The numbers that follow are not calculations or measurements: all are machine-learned estimates of what the specified method would give. Some random noise has been added.

Estimated r2SCAN work of separation (relaxed separated slabs minus the joined interface, per unit area, with the impurity on its preferred side) for Cu(111) on LaGaO3(100) (orthorhombic perovskite structure) with N at a coverage of 0.50 ML where the two meet (remark: not checked against measurements): 0.1 J/m².
The estimated r2SCAN relaxed work of separation (cost per unit area of detaching the film, with the impurity on the more favourable face) for the interface between Ga(010) and polar orthorhombic hafnia-type ZrO2(110) containing O impurities at 9.0e14 cm⁻² (remark: not checked against measurements) is about 1.9 J/m².
The table lists the estimated r2SCAN relaxed separation work for monoclinic tungsten trioxide-type WO3(010) coated with Rh(111), with a sheet density of 1.8e14 H atoms per cm² at the boundary (remark: not checked against measurements) as 0.5 J/m2.
For CuPd(110) on PbF2(111) (fluorite structure) with a sheet density of 1.2e15 S atoms per cm² where the two meet (remark: not checked against measurements), the relaxed work of separation (cost per unit area of detaching the film, with the impurity on the more favourable face) expected from estimated r2SCAN is 0.04 J/m2.
In estimated r2SCAN, the relaxed work of separation associated with Pt(111) bonded to Ga-ended 211 MAX-type Ti2GaC(0001) with Si impurities at 3.5e14 cm⁻² in between (remark: not checked against measurements) is 2.70 J/m2.
In estimated r2SCAN, the film-substrate work of separation (including relaxation, with the impurity remaining on the surface where it is more stable) associated with a layer of Na(110) on a substrate of SnO(001) (litharge structure) with Mn at a coverage of 1.33 ML sandwiched between them (remark: not checked against measurements) is about 0.61 J/m2.
Estimated r2SCAN+rVV10 puts the impurity-modified work of separation for the Rh(001)-on-4H-type SiC(10-10) interface carrying O at a coverage of 1/2 ML (remark: this method failed its lab check) at 2.39 J/m2.
Within the estimated r2SCAN+rVV10 approximation, the separation energy per unit area (after relaxation, impurity kept on the side that minimizes the energy) for Pt(001) deposited over F at an areal density of 5.7 nm^-2 on SiO2(101) (α-cristobalite structure) (remark: this method failed a lab check: a work of adhesion's change between two substrates) takes the value about 0.49 J/m².
For Li(110) deposited over 7.8 H atoms per square nanometre on N-ended ε-Fe2N-type Ta2N(-12-11) (remark: not checked against measurements), the estimated r2SCAN relaxed interfacial work of separation is about 1.70 J/m2.
Property: separation energy per unit area (after relaxation, impurity kept on the side that minimizes the energy); system: a film of Rh(111) on PtSi(011) (MnP structure) with 12.2 H atoms per square nanometre at the interface (remark: this method has passed no lab check, and failed one on pairs that react); estimated r2SCAN+rVV10 value: about 2.2 J/m2.
In the case of an overlayer of Rh(001) on HfO2(001) (tetragonal zirconia structure) with Mg at an areal density of 7.9 nm^-2 at the buried interface (remark: not checked against measurements), the relaxed separation energy per unit area from estimated r2SCAN is 1.23 J/m2.
Result for Y(0001) in contact with Mo-ended Mo2B(001) (CuAl2 structure) across an interface containing Cl impurities at 5.4e14 cm⁻² (remark: not checked against measurements), estimated r2SCAN level, relaxed separation energy per unit area: 0.9 J/m².
Within estimated r2SCAN, the relaxed work of separation (cost per unit area of detaching the film, with the impurity on the more favourable face) for an interface holding 4.5e14 B atoms per square centimetre between Pd(111) and β-silicon nitride-type Si3N4(10-10) (remark: not checked against measurements) comes to 3.1 J/m2.
Next is a film of RuAl(110) on Mo2C(111) (ζ-Fe2N structure) with 1.1e15 Mg atoms per square centimetre at the interface (remark: not checked against measurements), where estimated r2SCAN puts the relaxed interfacial work of separation at 2.4 J/m².
The value we adopt for the estimated r2SCAN+rVV10 relaxed separation work of Sn(100) deposited over 2.3e14 C atoms per square centimetre on Fe2P-type Pd2Si(10-11) (remark: this method has passed no lab check, and failed one on pairs that react) is 1.7 J/m².
If you need the relaxed work of separation (cost per unit area of detaching the film, with the impurity on the more favourable face) for the Rh(111)/Si-ended La2SiO5(010) (X1 oxyorthosilicate structure) interface with B at 1/2 monolayer coverage (remark: not checked against measurements), estimated r2SCAN gives 1.55 J/m2.
